Estimated by a model fitted to DFT

Compound & Functional & Remark & Result \\
\hline
Fm$\bar{3}$m CdF$_{2}$ (111) covered by Pm$\bar{3}$m LaB$_{6}$ (111) & ML-r²SCAN+rVV10 & this method failed a lab check: work of separation & interface separation energy 0.95 J/m² \\
C2/m TiO(001) on P63/mmc Re(0001) & ML-r²SCAN+rVV10 & - & interface separation energy 3.09 J/m² \\
Fm$\bar{3}$m GeTe (100) covered by Pmna PdP$_{2}$O$_{6}$ (010) & ML-r²SCAN+rVV10 & - & interface separation energy 0.58 J/m² \\
Pm$\bar{3}$m SrTl (110) covered by P4/mbm V$_{3}$B$_{2}$ (201) & ML-r²SCAN+rVV10 & - & interface separation energy 2.3 J/m² \\
P6$_{3}$/mmc V$_{2}$AlC (0001) covered by Pm$\bar{3}$m CoAl (100) & ML-r²SCAN+rVV10 & - & interface separation energy 5.85 J/m² \\
Fm$\bar{3}$m Cu (110) covered by Fm$\bar{3}$m ScS (100) & ML-r²SCAN+rVV10 & - & interface separation energy 1.95 J/m² \\
Pmmn CuTe(001) on Im-3m Fe(110) & ML-r²SCAN+rVV10 & - & interface separation energy 1.5 J/m² \\
CaMoO$_{4}$ (001) (scheelite type)–Rh (111) interface & ML-r²SCAN+rVV10 & this method failed a lab check: a work of adhesion's change between two substrates & work of interfacial separation per unit area 1 J/m² \\
R$\bar{3}$ Pd$_{20}$Te$_{7}$ (11$\bar{2}$0) covered by Im$\bar{3}$m Fe (100) & ML-r²SCAN+rVV10 & - & interface separation energy 2.95 J/m² \\
P4/mmm MnPd (101) covered by Im$\bar{3}$m Ta (100) & ML-r²SCAN+rVV10 & - & interface separation energy 4 J/m² \\
Pm$\bar{3}$m TiRe (100) covered by Pm$\bar{3}$m VRh$_{3}$ (100) & ML-r²SCAN+rVV10 & - & interface separation energy 5.87 J/m² \\
F$\bar{4}$3m AlAs (111)A covered by Fm$\bar{3}$m Pd (100) & ML-r²SCAN+rVV10 & this method failed a lab check: work of separation & interface separation energy 2.76 J/m² \\
I4/mmm Ba$_{2}$ZnN$_{2}$ (001) covered by F$\bar{4}$3m GaAs (110) & ML-r²SCAN+rVV10 & - & interface separation energy 0.66 J/m² \\
Im$\bar{3}$m W (100) covered by P6$_{3}$/mmc Cd (10$\bar{1}$0) & ML-r²SCAN+rVV10 & - & interface separation energy 3.02 J/m² \\
P42/mnm SnO2(110) on Fm-3m BaS(100) & ML-r²SCAN+rVV10 & - & interface separation energy 0.88 J/m² \\
P4/nmm WO$_{3}$ (001) covered by Fm$\bar{3}$m Ir (100) & ML-r²SCAN+rVV10 & this method failed a lab check: work of separation & interface separation energy 1.01 J/m² \\